This document contains no calculations or measurements, only machine-learned estimates of what each named method would give. Some random noise has been added.

In ML-DFT-HSE06, the total association energy (energy released when the vacancy and all dopants come together, all species neutral) associated with the dopant-decorated vacancy BS2V in diamond-cubic Ge (Fd-3m) is 4.54 eV.
Density functional theory with ML-DFT-HSE06 puts the pairing energy for neutral pair from neutral constituents (positive means attraction) for the Br_Ge-Ga_Ge associate in diamond-cubic Ge at 1.3 eV.
As for a complex of a substitutional Cl dopant and Zn in an interstitial position in silicon-I, the binding energy E_b (neutral pair from neutral constituents, positive = bound) with ML-DFT-HSE06 comes out at 3.00 eV.
For the binding energy (positive if they attract) (between neutral defects) for the Sn<sub>Si</sub>–Fe<sub>Si</sub> pair in zinc-blende Si<sub>0.5</sub>Ge<sub>0.5</sub> (F-43m, no. 216, alloy with ordered site occupancy), the ML-DFT-HSE06 value is 0.7 eV.
Applied to a complex of one vacancy and one C and one Al on adjoining lattice sites in diamond-cubic Ge (Fd-3m), ML-DFT-HSE06 gives the vacancy-dopant cluster binding energy (amount by which the neutral cluster lies below all its isolated neutral parts) as 0.98 eV.
The ML-DFT-HSE06 binding energy (> 0 is attractive) for neutral defects for the arsenic–copper complex (AsGe–CuGe) in zinc-blende Si₀.₅Ge₀.₅ (F-43m, No. 216, chemically ordered alloy) is 1.1 eV.
System: Ba on Ge's site next to interstitial Nb in diamond-cubic Ge (Fd-3m); functional: ML-DFT-HSE06; Eb (isolated defects minus complex) for neutral pair from neutral constituents: 2.5 eV.
This section concerns a vacancy whose nearest neighbours include one Mg and two Bi in α-Ge, whose total complex binding energy (summed formation energies of the neutral constituents minus that of the neutral cluster) in ML-DFT-HSE06 is about 5.46 eV.
Note that the ML-DFT-HSE06 interstitial trapping energy for the H_i defect bound to a dopant-vacancy complex of composition C4V in Ge (remark: all defects neutral) is 3.51 eV.
Checked the ML-DFT-HSE06 binding energy (neutral defects, > 0 is attractive) for the Li-Ru pair (Liᵢ–Ruᵢ) in diamond cubic Si (No. 227) and got 0.8 eV.
The interstitial detachment energy (cost of moving the added interstitial far from the cluster, all species neutral) for the defect in diamond-cubic Ge (Fd-3m) made by adding the sulfur interstitial to a cluster of three Se substituted next to a vacancy, according to ML-DFT-HSE06, is about 1.7 eV.
Within ML-DFT-HSE06, the binding energy (positive if they attract) (between neutral defects) for the Ga_Si–Taᵢ center in diamond cubic elemental silicon (Fd-3m) comes to 1.6 eV.
Using ML-DFT-HSE06, we find that the Eb (neutral defects, positive = bound) for interstitial Pt next to interstitial vanadium in diamond cubic Si (Fd-3m) is 1.1 eV.
Entry for an Al–Au defect pair (Alᵢ–Au_Ge) in zinc-blende SiGe (ordered alloy phase): ML-DFT-HSE06 binding energy for neutral pair from neutral constituents (energy cost of separating the pair) = 2.12 eV.
[ML-DFT-HSE06] The binding energy of the added interstitial for the defect in diamond cubic silicon made by adding interstitial nitrogen to a cluster of one Sb substituted next to a vacancy (remark: all defects neutral) is about 3.7 eV.
Based on ML-DFT-HSE06, the sequential binding energy (energy with which the preformed neutral cluster holds one further neutral interstitial) for cobalt at an interstitial site trapped by a vacancy whose nearest neighbours include four Be in diamond cubic Si (Fd-3m) is estimated at 1.7 eV.
The binding energy (positive if they attract) (between neutral defects) that ML-DFT-HSE06 assigns to the Sc_i–Zr_i complex in elemental silicon-I is about 2.06 eV.
